Approximate values from a learned model for real and hypothetical materials

melt-quenched amorphous SiLaMgON (20.9 at.% Si, 11.1 at.% La, 10.6 at.% Mg, 34.5 at.% O and 23 at.% N); ML-r²SCAN (remark: a learned potential made the glass); predicted gap with tail states 3.02 eV
melt-quenched amorphous As–Te–Se (39 at.% As, 11 at.% Te and 50 at.% Se); ML-HSE06 (remark: a learned potential made the glass); predicted gap without tail states 1.97 eV
melt-quenched amorphous MgSiTaON (24.7 at.% Mg, 15 at.% Si, 4.4 at.% Ta, 36.3 at.% O and 19.6 at.% N); ML-r²SCAN (remark: a learned potential made the glass); predicted gap with tail states 3.06 eV
melt-quenched amorphous tantalum lanthanum aluminum oxide (La/(Ta+La+Al) = 0.19, Al/(Ta+La+Al) = 0.19); ML-r²SCAN (remark: a learned potential made the glass); predicted gap with tail states 3.84 eV
melt-quenched amorphous SiTaAlON (25.5 at.% Si, 7.2 at.% Ta, 1.7 at.% Al, 53.1 at.% O and 12.4 at.% N); ML-HSE06 (remark: a learned potential made the glass); predicted gap with tail states 3.67 eV
amorphous Ge24As8S40Te28; ML-HSE06 (remark: a learned potential made the glass); predicted gap without tail states 1.94 eV
melt-quenched amorphous Ge–Si–Te–Se (39 at.% Ge, 8 at.% Si, 36 at.% Te and 17 at.% Se); ML-r²SCAN+D3 (remark: a learned potential made the glass); predicted gap without tail states 1.16 eV
amorphous Sb28Si5Te40Se27; ML-HSE06 (remark: a learned potential made the glass); predicted gap without tail states 1.49 eV
melt-quenched amorphous Ge–As–S (12 at.% Ge, 20 at.% As and 68 at.% S); ML-HSE06 (remark: a learned potential made the glass); predicted gap without tail states 2.99 eV
melt-quenched amorphous Ga–Ge–Te–Se (30 at.% Ga, 34 at.% Ge, 23 at.% Te and 13 at.% Se); ML-HSE06 (remark: a learned potential made the glass); predicted gap without tail states 1.71 eV
melt-quenched amorphous Sn–Sb–Te–Se (11 at.% Sn, 24 at.% Sb, 18 at.% Te and 47 at.% Se); ML-HSE06 (remark: a learned potential made the glass); predicted gap without tail states 1.51 eV
amorphous Si84Al16 oxide; ML-r²SCAN (remark: a learned potential made the glass); predicted gap with tail states 5.05 eV
melt-quenched amorphous silicon tantalum aluminum oxide (Ta/(Si+Ta+Al) = 0.26, Al/(Si+Ta+Al) = 0.1); ML-r²SCAN (remark: a learned potential made the glass); predicted gap with tail states 3.88 eV
melt-quenched amorphous silicon scandium yttrium oxide (Sc/(Si+Sc+Y) = 0.2, Y/(Si+Sc+Y) = 0.07); ML-HSE06 (remark: a learned potential made the glass); predicted gap with tail states 5.77 eV
melt-quenched amorphous Ga–Ge–Si–Se (35 at.% Ga, 12 at.% Ge, 12 at.% Si and 41 at.% Se); ML-r²SCAN+D3 (remark: a learned potential made the glass); predicted gap without tail states 1.73 eV
melt-quenched amorphous Ga–Ge–Se–S (10 at.% Ga, 13 at.% Ge, 56 at.% Se and 21 at.% S); ML-r²SCAN+D3 (remark: a learned potential made the glass); predicted gap without tail states 1.61 eV
melt-quenched amorphous SiLaAlON (27.7 at.% Si, 7.4 at.% La, 1.8 at.% Al, 50.4 at.% O and 12.6 at.% N); ML-r²SCAN (remark: a learned potential made the glass); predicted gap with tail states 3.54 eV
melt-quenched amorphous Ta–Ge–As–Te (16 at.% Ta, 10 at.% Ge, 38 at.% As and 36 at.% Te); ML-HSE06 (remark: a learned potential made the glass); predicted gap without tail states 1.59 eV
melt-quenched amorphous GeSrLaON (18.2 at.% Ge, 16.9 at.% Sr, 7.2 at.% La, 45 at.% O and 12.7 at.% N); ML-r²SCAN (remark: a learned potential made the glass); predicted gap with tail states 2.81 eV
melt-quenched amorphous As–Sb–Se (13 at.% As, 33 at.% Sb and 54 at.% Se); ML-r²SCAN+D3 (remark: a learned potential made the glass); predicted gap without tail states 1.45 eV
amorphous La65Si35 oxynitride with 17% N; ML-HSE06 (remark: a learned potential made the glass); predicted gap with tail states 4.30 eV
melt-quenched amorphous Ge–Sb–Te–Se (31 at.% Ge, 11 at.% Sb, 12 at.% Te and 46 at.% Se); ML-r²SCAN+D3 (remark: a learned potential made the glass); predicted gap without tail states 1.39 eV
amorphous Ge92Ta8 oxide; ML-r²SCAN (remark: a learned potential made the glass); predicted gap with tail states 3.86 eV
melt-quenched amorphous Ge–Se–S (9 at.% Ge, 29 at.% Se and 62 at.% S); ML-r²SCAN+D3 (remark: a learned potential made the glass); predicted gap without tail states 2.15 eV
melt-quenched amorphous SiAlTiON (23.6 at.% Si, 12.2 at.% Al, 2.3 at.% Ti, 45.8 at.% O and 16.1 at.% N); ML-HSE06 (remark: a learned potential made the glass); predicted gap with tail states 3.51 eV
amorphous Sb20S18Ga10Se52; ML-HSE06 (remark: a learned potential made the glass); predicted gap without tail states 1.78 eV
amorphous Ge37Si12S51; ML-HSE06 (remark: a learned potential made the glass); predicted gap without tail states 2.25 eV
melt-quenched amorphous SiAlLaON (22.5 at.% Si, 7.4 at.% Al, 7 at.% La, 56.2 at.% O and 6.9 at.% N); ML-HSE06 (remark: a learned potential made the glass); predicted gap with tail states 4.87 eV
amorphous As96Sc4 oxynitride with 20% N; ML-HSE06 (remark: a learned potential made the glass); predicted gap with tail states 3.44 eV
melt-quenched amorphous Ge–As–Sb–Te (31 at.% Ge, 11 at.% As, 16 at.% Sb and 42 at.% Te); ML-r²SCAN+D3 (remark: a learned potential made the glass); predicted gap without tail states 0.97 eV
melt-quenched amorphous Ga–As–S (53 at.% Ga, 29 at.% As and 18 at.% S); ML-HSE06 (remark: a learned potential made the glass); predicted gap without tail states 2.06 eV
melt-quenched amorphous Np–Ge–As–Te–Se (16 at.% Np, 4 at.% Ge, 27 at.% As, 10 at.% Te and 43 at.% Se); ML-HSE06 (remark: a learned potential made the glass); predicted gap without tail states 2.05 eV